Values estimated by a neural network for known or invented materials (not simulated directly):

Compound & Space group & System & Functional & Surface energy [J/m²] \\
\hline
Ca2TcO4(100) surface & Pbca & - & ML-r²SCAN & 1.31 \\
Tl2GeO5 & C2/c & (10-1) surface & ML-r²SCAN & 0.73 \\
CuMg2Ta2O8(100) surface & C2/c & - & ML-r²SCAN & 1.03 \\
RbIr4Al3Nb(001) surface & P4/nmm & - & ML-r2SCAN+rVV10 & 0.15 \\
Sn7Te14As2Pd(0001) surface & R-3m & - & ML-r2SCAN+rVV10 & 0.17 \\
C4In2F12(010) surface & P21/c & - & ML-r2SCAN+rVV10 & 0.15 \\
ScThI6(20-21) surface & P-31m & - & ML-r2SCAN+rVV10 & 0.15 \\
SrCuPb(11-22) surface & P63/mmc & - & ML-r2SCAN+rVV10 & 0.78 \\
grossite monocalcium dialuminate(110) surface & - & - & ML-r²SCAN & 1.58 \\
Li6Mn2Si & R-3m & (21-31) surface & ML-r²SCAN & 0.71 \\
Zr6CO3(01-15) surface & R3 & - & ML-r2SCAN+rVV10 & 2.11 \\
Zn8Hg3ReTe12(01-1) surface & P1 & - & ML-r²SCAN & 0.27 \\